Machine-learning estimates, not calculations

## tungstenite (WS2) (P63/mmc), Fe substituting for W paired with substitutional Na on the W sublattice
surrogate HSE06 results
complex binding energy for total charge -1: 0.57 eV

## 4H-SiC (P63mc), substitutional In on the Si sublattice beside Ge replacing a C atom
surrogate HSE06 results
binding energy evaluated at mid-gap: -0.41 eV

## crystalline InGaZnO4, with Ga and Zn ordered in rows, S on the O sublattice immediately neighbouring Mg on the Zn sublattice
ML-HSE06 results
stabilization energy of the pair in Mg_Zn(0) + S_O(0) → Mg_Zn–S_O(0): -0.2 eV

## zinc-blende ZnS, Sn on Zn's site next to interstitial Co
ML-HSE06 results
remark: shallow levels aren't counted
transition level above valence band (+1/-1): 2.85 eV

## alpha-GaN, K substituting for Ga and the Li-on-Ga substitution side by side
ML-predicted HSE06 results
binding energy of the pair in charge state +1: 2.33 eV

## rhombohedral LiTaO3, interstitial Pt carrying total charge +1
estimated HSE06 results
migration energy: 1.63 eV

## wurtzite AlN, Zr on Al's site next to interstitial Fe
estimated HSE06 results
remark: shallow levels aren't counted
0/-1 level relative to the VBM: 5.04 eV

## fluorite CeO2, Mo substituting for Ce paired with In on the Ce sublattice at nearest-neighbour distance
ML-predicted HSE06 results
binding energy (positive if they attract) (Fermi level at mid-gap): 0.59 eV

## 2H-MoS2, Li on the Mo site paired with a Mo vacancy
estimated HSE06 results
remark: shallow levels aren't counted
ε(-2/-3) referenced to the valence band edge: 1.2 eV

## α-Al2O3 (R-3c), Ag_Al-Cl_O pair
ML-HSE06 results
fixed-charge binding energy (q = 0): 1.39 eV

## baddeleyite (ZrO2), complex of one Fe atom in place of a host Zr atom and C substituting for O at nearest-neighbour separation
estimated HSE06 results
energy gain upon C_O(+1) + Fe_Zr(-1) → C_O–Fe_Zr(0): 1.98 eV

## hexagonal WSe$_{2}$ (tungsten(IV) selenide) (P6$_{3}$/mmc, hexagonal), migration of the vanadium interstitial, bulk 2H, net charge 0
ML-predicted HSE results
migration barrier: 1.39 eV